Within ML-r2SCAN+rVV10 with HSE06 band edges, Mo (110)/TiO2-terminated cubic perovskite-type SrTiO3 (001) is found to have an n-type Schottky barrier of 0.1 eV.
Within ML-r2SCAN+rVV10 with HSE06 band edges, Ta(110) on YOF(0001) (rhombohedral oxyfluoride structure) is found to have an n-type Schottky barrier of 2.4 eV.
Ni (001)/Ca-terminated orthorhombic perovskite-type CaZrO3 (010) was studied in ML-r2SCAN+rVV10 with HSE06 band edges, where its n-type Schottky barrier equals 2.1 eV.
Zn (0001)/fluorite-type PbF2 (111) was studied in ML-r2SCAN+rVV10 with HSE06 band edges, where its n-type Schottky barrier equals 2.0 eV.
Within ML-r2SCAN+rVV10 with HSE06 band edges, Ce (001)/BaO-terminated cubic perovskite-type BaZrO3 (001) is found to have an n-type Schottky barrier of 0.4 eV.
Within ML-r2SCAN+rVV10 with HSE06 band edges, Cd (0001)/fluorite-type SrF2 (110) is found to have an n-type Schottky barrier of 3.7 eV.
Os (0001)/spinel-type MgGa2O4 (001) was studied in ML-r2SCAN+rVV10 with HSE06 band edges, where its n-type Schottky barrier equals 1.8 eV.
Within ML-r2SCAN+rVV10 with HSE06 band edges, Ag (111)/wurtzite-type AlN (11−20) is found to have an n-type Schottky barrier of 3.0 eV.
Rh (001)/Al2O3 (0001) (corundum type) was studied in ML-r2SCAN+rVV10 with HSE06 band edges, where its n-type Schottky barrier equals 5.4 eV.
Within ML-r2SCAN+rVV10 with HSE06 band edges, Fe(110) on YOF(0001) (rhombohedral oxyfluoride structure) is found to have an n-type Schottky barrier of 2.7 eV.
Ga (010)/wolframite-type InTaO4 (010) was studied in ML-r2SCAN+rVV10 with HSE06 band edges, where its n-type Schottky barrier equals 1.5 eV.
Within ML-r2SCAN+rVV10 with HSE06 band edges, CuAu (101)/calcite-type MgCO3 (10−14) is found to have an n-type Schottky barrier of 3.1 eV.
K (110)/Al2O3 (11−20) (corundum type) was studied in ML-r2SCAN+rVV10 with HSE06 band edges, where its n-type Schottky barrier equals 2.0 eV.
Within ML-r2SCAN+rVV10 with HSE06 band edges, NiAl (110)/TiO2-terminated cubic perovskite-type SrTiO3 (001) is found to have an n-type Schottky barrier of 0.2 eV.
Within ML-r2SCAN+rVV10 with HSE06 band edges, Au(001) on NaF(001) (rock salt structure) is found to have an n-type Schottky barrier of 4.9 eV.
Fe(110) on In2O3(01−12) (corundum structure) was studied in ML-r2SCAN+rVV10 with HSE06 band edges, where its n-type Schottky barrier equals -0.5 eV.
Within ML-r2SCAN+rVV10 with HSE06 band edges, Re(0001) on BeO(10−10) (wurtzite structure) is found to have an n-type Schottky barrier of 5.4 eV.
Ta (110)/scheelite-type HfGeO4 (112) was studied in ML-r2SCAN+rVV10 with HSE06 band edges, where its n-type Schottky barrier equals 2.1 eV.
Within ML-r2SCAN+rVV10 with HSE06 band edges, Sb (0001)/X2 oxyorthosilicate-type Y2SiO5 (−111) is found to have an n-type Schottky barrier of 3.5 eV.
Cu3Au(111) on BeO(10−10) (wurtzite structure) was studied in ML-r2SCAN+rVV10 with HSE06 band edges, where its n-type Schottky barrier equals 5.5 eV.
Within ML-r2SCAN+rVV10 with HSE06 band edges, Na(110) on LiYF4(112) (scheelite structure) is found to have an n-type Schottky barrier of 2.2 eV.
Pb (001)/Si3N4 (10−10) (β-silicon nitride type) was studied in ML-r2SCAN+rVV10 with HSE06 band edges, where its n-type Schottky barrier equals 3.6 eV.
Sn (100)/rhombohedral trifluoride-type AlF3 (01−12) was studied in ML-r2SCAN+rVV10 with HSE06 band edges, where its n-type Schottky barrier equals 1.6 eV.
Within ML-r2SCAN+rVV10 with HSE06 band edges, Rh (001)/K-terminated cubic perovskite-type KMgF3 (001) is found to have an n-type Schottky barrier of 5.7 eV.
Bi(0001) on YF3(010) (β-YF3 structure) was studied in ML-r2SCAN+rVV10 with HSE06 band edges, where its n-type Schottky barrier equals 3.7 eV.
La (111)/spinel-type ZnGa2O4 (001) was studied in ML-r2SCAN+rVV10 with HSE06 band edges, where its n-type Schottky barrier equals 0.1 eV.
Na (110)/ilmenite-type ZnTiO3 (10−14) was studied in ML-r2SCAN+rVV10 with HSE06 band edges, where its n-type Schottky barrier equals 0.7 eV.
Within ML-r2SCAN+rVV10 with HSE06 band edges, Mo (110)/Ca-terminated orthorhombic perovskite-type CaTiO3 (010) is found to have an n-type Schottky barrier of 0.3 eV.
Cu (001)/ZrO2 (001) (baddeleyite type) was studied in ML-r2SCAN+rVV10 with HSE06 band edges, where its n-type Schottky barrier equals 1.2 eV.
Within ML-r2SCAN+rVV10 with HSE06 band edges, Au (001)/fluorite-type CaF2 (111) is found to have an n-type Schottky barrier of 4.6 eV.
Within ML-r2SCAN+rVV10 with HSE06 band edges, Ir (111)/rock salt-type KCl (110) is found to have an n-type Schottky barrier of 3.3 eV.
Within ML-r2SCAN+rVV10 with HSE06 band edges, Ag(111) on CaTiO3(001) (orthorhombic perovskite structure) is found to have an n-type Schottky barrier of 0.4 eV.